compound, space group, method, hyperbolic window width [eV]
AgScTi2Te6, "P-31m, trigonal", ML-r²SCAN, 0.000